Please note that all values here are machine-learned estimates of the indicated method's results, not actual calculations or measurements. Some random noise has been added.

Estimated r²SCAN+rVV10 puts the relaxed work of separation (cost per unit area of detaching the film, with the impurity on the more favourable face) for rhodium(001) on calcium titanate (100) (orthorhombic perovskite type) with 3.7 carbon atoms per square nanometre trapped beneath the film (remark: this method failed a lab check: a work of adhesion's change between two substrates) at 1.15 J m-2.
For a film of indium(101) on Al-ended aluminum diboride (0001) (aluminium diboride type) with nitrogen at 5.7 atoms per nm² at the interface (remark: not checked against measurements), the estimated DFT-r2SCAN relaxed separation work is 0.86 J m-2.
In the case of indium(101)/MoSi-ended trimolybdenum silicide (001) (A15 type) with 9.3 zirconium atoms per square nanometre between film and substrate (remark: this method has passed no lab check, and failed one on pairs that react), the work of separation (relaxed separated slabs minus the joined interface, per unit area, with the impurity on its preferred side) from estimated r²SCAN+rVV10 is about 2.2 J m-2.
Density functional theory with estimated r²SCAN+rVV10 puts the work of separation (relaxed, with the impurity staying on whichever surface gives the lower energy) for zirconium silicate (101) (zircon type) coated with tin(100), with 1.2e15 fluorine atoms per square centimetre at the boundary (remark: this method failed a lab check: a work of adhesion's change between two substrates) at 1.80 J m-2.
Checked the estimated DFT-r2SCAN relaxed separation work (lower of the values for leaving the impurity on the film or on the substrate) for the ruthenium(0001)-on-lead(II) oxide (001) (litharge type) interface carrying sulfur impurities at 1.1e15 cm⁻² (remark: not checked against measurements) and got 0.0 J m-2.
Result for a layer of silver(001) on a substrate of Si-ended trivanadium silicide (111) (A15 type) with oxygen at a coverage of 0.21 ML sandwiched between them (remark: this method has passed no lab check, and failed one on pairs that react), estimated r²SCAN+rVV10 level, work of adhesion (energy per area to part the interface into relaxed surfaces, leaving the impurity where the energy is lower): 1.6 J m-2.
For a film of nickel(111) on iridium oxide (110) (rutile type) with hydrogen at 13.8 atoms per nm² at the interface (remark: not checked against measurements), we find the estimated DFT-r2SCAN work of adhesion (energy per area to part the interface into relaxed surfaces, leaving the impurity where the energy is lower) to be about 0.9 J m-2.
The relaxed work of separation (impurity left on the energetically preferred surface) for niobium(110) bonded to lithium fluoride (110) (rock salt type) with a sheet density of 6.0e14 hydrogen atoms per cm² in between (remark: this method failed a lab check: a work of adhesion's change between two substrates), according to estimated r²SCAN+rVV10, is 0.5 J m-2.
Method: estimated DFT-r2SCAN; property: relaxed separation work (lower of the values for leaving the impurity on the film or on the substrate); structure: the gold(001)-on-tantalum monoboride (101) (CrB type) interface carrying 6.4 atoms of sulfur per square nanometre (remark: not checked against measurements); value: 0.31 J m-2.
The estimated DFT-r2SCAN number for the work of separation of an overlayer of osmium(0001) on B-ended niobium diboride (0001) (aluminium diboride type) with 10.3 atoms/nm² of phosphorus at the buried interface (remark: not checked against measurements) is 1.0 J m-2.
According to estimated DFT-r2SCAN, the interfacial work of separation for a film of gold(001) on iridium oxide (100) (rutile type) with zirconium at a coverage of 0.20 ML at the interface (remark: not checked against measurements) equals 0.98 J m-2.
For the platinum(111)/zirconia(001) (baddeleyite structure) interface with 7.5e14 chromium atoms per square centimetre (remark: not checked against measurements), the relaxed work of separation at the estimated DFT-r2SCAN level of theory is about 1.4 J m-2.
The relaxed adhesion energy (work per area to split the interface, minimized over which surface keeps the impurity) for rhenium diboride (10-10) (rhenium diboride type) covered first with 1.1e15 atoms/cm² of sulfur and then with gold(001) (remark: not checked against measurements), according to estimated DFT-r2SCAN, is 0.26 J m-2.
With the estimated DFT-r2SCAN functional, the relaxed work of separation for lithium niobate (11-20) (lithium niobate type) covered first with a sheet density of 7.3e14 chromium atoms per cm² and then with platinum(111) (remark: not checked against measurements) works out to 1.6 J m-2.
Evaluating the relaxed work of adhesion for ruthenium(0001)/ruthenium dioxide (110) (rutile type) with an amount of chlorine equivalent to 0.40 ML between film and substrate (remark: not checked against measurements) with estimated DFT-r2SCAN gives about 0.1 J m-2.
For indium(101) bonded to TiSi-ended pentatitanium trisilicide (10-11) (Mn5Si3 type) with a sheet density of 1.1e15 magnesium atoms per cm² in between (remark: this method has passed no lab check, and failed one on pairs that react), the estimated r²SCAN+rVV10 work of separation is about 1.5 J m-2.
The value we adopt for the estimated r²SCAN+rVV10 relaxed adhesion energy (work per area to split the interface, minimized over which surface keeps the impurity) of an overlayer of rhodium(001) on PdCoO2(01-12) (delafossite type) with 7.0e14 atoms/cm² of oxygen at the buried interface (remark: this method has passed no lab check, and failed one on pairs that react) is 1.9 J m-2.
Property: relaxed separation work (lower of the values for leaving the impurity on the film or on the substrate); system: the indium(101)/zirconium carbide (001) (rock salt type) stack with 10.9 nitrogen atoms per square nanometre between the layers (remark: this method has passed no lab check, and failed one on pairs that react); estimated r²SCAN+rVV10 value: about 0.78 J m-2.
